Machine-learned estimates follow: all values approximate what the named method would give, and none is a calculation or measurement. Some random noise has been added.

Modelling interstitial Cu with La occupying one Hf site as its nearest neighbour in monoclinic HfO2 (remark: all defects neutral) with ML-HSE06, one finds that the defect-defect binding energy is 4.9 eV.
[ML-HSE06] The binding energy (cost of moving the two defects far apart, all species neutral) for an empty P lattice site in the first coordination shell of an interstitial Pt atom in zinc-blende GaP is 4.1 eV.
Density functional theory with ML-HSE06 puts the neutral binding energy (referenced to the two isolated neutral defects, positive if pairing is favoured) for the nearest-neighbour pair of one Na atom in an interstitial position and the Mg-on-Si substitution in SiO2 at about 6.67 eV.
Checked the ML-HSE06 binding energy (cost of moving the two defects far apart, all species neutral) for the C interstitial directly beside one Bi atom in place of a host Y atom in bixbyite Y2O3 and got 3.3 eV.
System: the Cl-on-O substitution in the first coordination shell of vanadium at a site normally held by Ge in GeO2 (P42/mnm); functional: ML-HSE06; binding energy (cost of moving the two defects far apart, all species neutral): 1.42 eV.
This section concerns the H_O substitutional defect adjacent to the Re_Mg substitutional defect in rock-salt MgO (remark: all defects neutral), whose defect-pair binding energy in ML-HSE06 is 4.5 eV.
At the ML-HSE06 level, the complex binding energy (sum of the two neutral formation energies minus that of the neutral pair) for a complex of the N-on-S substitution and a single C atom replacing S at nearest-neighbour separation in monolayer WS2 is about 1.2 eV.
The ML-HSE06 functional places the binding energy (drop in energy from two distant neutral defects to one neutral pair) for the first-neighbour pair formed by one Br atom in place of a host C atom and the Sb_C substitutional defect in 3C-SiC at 0.6 eV.
We report the ML-HSE06 pair binding energy (energy of the isolated neutral defects minus that of the neutral pair) for ZnS containing one H atom in an interstitial position and the Zr_Zn substitutional defect as nearest neighbours as 2.6 eV.
ML-HSE06 puts the pair binding energy (energy of the isolated neutral defects minus that of the neutral pair) for the nearest-neighbour configuration of a single Se vacancy and the Na_Zn substitutional defect in zinc-blende ZnSe at about 3.7 eV.
The short answer is that the ML-HSE06 binding energy (neutral pair relative to its separate neutral parts, positive if bound) for Zr occupying one In site and one Ba atom in place of a host In atom side by side in zinc-blende InP is 1.99 eV.
